Estimated by a model fitted to DFT

compound & theory & remark & work of separation [J/m²] \\
\hline
tetragonal MgF$_{2}$(100) with a B1 NdS(100) overlayer & ML-estimated r2SCAN+rVV10 & this method failed a lab check: work of separation & 0.7 \\
Y(0001) on NiSi(210) (MnP structure) & ML-estimated r2SCAN+rVV10 & this method has passed no lab check, and failed one on pairs that react & 3.3 \\
rhombohedral RbTmO$_{2}$(10$\bar{1}$4) with a CuAu-I-type MnPt(110) overlayer & ML-estimated r2SCAN+rVV10 & this method failed a lab check: work of separation & 1.2 \\
tetragonal BaZrN$_{2}$(001) with a face-centered cubic Pd(100) overlayer & ML-estimated r2SCAN+rVV10 & this method failed a lab check: work of separation & 1.8 \\
hexagonal GaN(10$\bar{1}$0) with a cubic Ge(111) overlayer & ML-estimated r2SCAN+rVV10 & - & 1.7 \\
I4/m Nb5Se4(110) on P63/mmc TaS2(0001) & ML-estimated r2SCAN+rVV10 & - & 0.8 \\
orthorhombic Ru$_{5}$Si$_{3}$(010) with a cubic Ir(100) overlayer & ML-estimated r2SCAN+rVV10 & - & 5.4 \\
layered perovskite Ca$_{3}$Ti$_{2}$O$_{7}$(100) with a bct In(110) overlayer & ML-estimated r2SCAN+rVV10 & this method failed a lab check: work of separation & 0.7 \\
cubic ZrN(100) with an orthorhombic Ru$_{5}$Si$_{3}$(010) overlayer & ML-estimated r2SCAN+rVV10 & - & 2.9 \\
tetragonal Ta$_{5}$Ge$_{3}$(110) with a cubic YB$_{12}$(110) overlayer & ML-estimated r2SCAN+rVV10 & - & 5.2 \\
Pm-3m LaSn3(110) on Fd-3m MgCu2(110) & ML-estimated r2SCAN+rVV10 & - & 2.2 \\
trigonal CaCd$_{2}$As$_{2}$(0001) with a cubic AlP(111)A overlayer & ML-estimated r2SCAN+rVV10 & - & 0.9 \\
R-3m MoB2(01-12) on Pm-3n Nb3Ge(110) & ML-estimated r2SCAN+rVV10 & - & 4.7 \\
hexagonal MoC(10$\bar{1}$0) with a hexagonal WN(10$\bar{1}$2) overlayer & ML-estimated r2SCAN+rVV10 & - & 6.9 \\
trigonal Sc$_{2}$C(0001) with a trigonal IrGe$_{4}$(10$\bar{1}$1) overlayer & ML-estimated r2SCAN+rVV10 & - & 2.9 \\
cubic AlP(100) with a monoclinic HfSe$_{3}$(001) overlayer & ML-estimated r2SCAN+rVV10 & - & 0.4 \\
hexagonal BaAgP(0001) with a rhombohedral InF$_{3}$(0001) overlayer & ML-estimated r2SCAN+rVV10 & - & 1.2 \\
cubic NaCl(100) with a tetragonal LaCuOSe(101) overlayer & ML-estimated r2SCAN+rVV10 & - & 0.5 \\
cubic YPt$_{3}$(111) with a tetragonal Ba$_{2}$Nb$_{5}$O$_{9}$(001) overlayer & ML-estimated r2SCAN+rVV10 & - & 1.8 \\
cubic VFeSb(110) with a hexagonal Mg(10$\bar{1}$1) overlayer & ML-estimated r2SCAN+rVV10 & this method failed a lab check: work of separation & 2.2 \\
Ba(110) on SrO(001) (rock salt structure) & ML-estimated r2SCAN+rVV10 & this method failed a lab check: a work of adhesion's change between two substrates & 0.4 \\
α-CaF$_{2}$(110) with a cubic CoSi(110) overlayer & ML-estimated r2SCAN+rVV10 & this method failed a lab check: work of separation & 0.5 \\
face-centered cubic Al(100) with a tetragonal TiGa$_{3}$(101) overlayer & ML-estimated r2SCAN+rVV10 & - & 2.3 \\
body-centered cubic Li(111) with a cubic ScAl$_{3}$(110) overlayer & ML-estimated r2SCAN+rVV10 & - & 1.8 \\